Neural-network predictions for known or invented materials (not first-principles results):

LiTlMnCl4 (space group P21/m); ML-r2SCAN+U; c_v at 298 K: 0.400 J/g·K
La3GdOs4O14 (space group Ibam, orthorhombic); ML-r2SCAN+U; c_v at 298 K: 0.278 J/g·K